{"formula": "Ti4RhPd3", "sg": "P4/mmm", "xc": "ML-r²SCAN", "intraband plasma frequency [eV]": 4.4}
{"formula": "CuNiO2(001)", "sg": "No. 141", "xc": "ML-r2SCAN+U", "surface energy σ [J m⁻²]": 0.9}